Machine-learning estimates, not calculations

We ran ML-r²SCAN+rVV10 on orthorhombic ScGe(010) grown on D03-ordered Fe3Al(110) and found that its work of separation W_sep is 2.8 J/m^2.

When orthorhombic ZrPtGe(100) grown on tetragonal Ta2Ni(101) is calculated with ML-r²SCAN+rVV10, the work of separation W_sep is 4 J/m^2.